Within ML-r2SCAN+U, Mg24Mn4TiV3O32 (space group C2/m) is found to have a magnetic polarization J of 0.005 T.

ZrGeF6 (space group Cmme) was studied in ML-r2SCAN and r2SCAN+rVV10, where its ε_ion equals 18.9.